Estimates, from a fitted model

# ML-estimated band gap [electron volts]; ML-estimated heat conductivity [W/(m K)]; ML-estimated highest phonon frequency [cm^-1]; ML-estimated high-frequency dielectric constant; ML-estimated bulk modulus B [gigapascals]
OC2(SN)2 = 3.0, 2.4, 2400, 3.49, 8.9
BaAg<sub>2</sub>Ge<sub>0.75</sub>Si<sub>0.25</sub>Se<sub>4</sub> = 1.6, 0.43, 370, 6.8, 40.6
Cs4GaTe4Se4 = 1.4, 0.41, 260, 5.8, 16.6
NaZnBO3 = 3.2, 2.7, 1300, 2.70, 67
Cd<sub>0.5</sub>Co<sub>0.5</sub>S<sub>0.66</sub>Se<sub>0.34</sub> = 1.3, 2.1, 350, 7.1, 60
BaGe<sub>2</sub>Sb<sub>2</sub> = 0.47, 2.0, 200, 18.6, 45.8
CsPbBr<sub>0.73</sub>Cl<sub>2.27</sub> = 2.8, 0.37, 160, 3.83, 18.5
HoAg2.76Cu0.24Te3 = 0.61, 0.42, 170, 10.8, 45.4
K2Zn3Te4 = 2.5, 1.0, 200, 6.0, 24.0
Ba<sub>4</sub>Tl<sub>2</sub>Cu<sub>2</sub>HgS<sub>10</sub> = 1.5, 0.59, 370, 6.4, 42.4
Sr3MgTa2O9 = 4.5, 3.0, 850, 3.95, 148
Si0.0234Co0.0026Ge0.966Sn0.008 [Fd-3m] = 0.70, 12, 360, 16.5, 72
Hf<sub>0.9</sub>Zr<sub>0.1</sub>Mo<sub>2</sub>O<sub>8</sub> = 3.3, 3.1, 1000, 3.90, 75
Zr<sub>0.91</sub>Ge<sub>0.09</sub>O<sub>2</sub> = 5.4, 4.3, 760, 4.72, 201
Ba<sub>5</sub>Tl<sub>4</sub>Te<sub>4</sub>S<sub>7</sub> = 1.5, 0.55, 300, 6.8, 31.3
Ba<sub>2</sub>BBiSe<sub>5</sub> = 1.7, 0.52, 740, 6.7, 31.6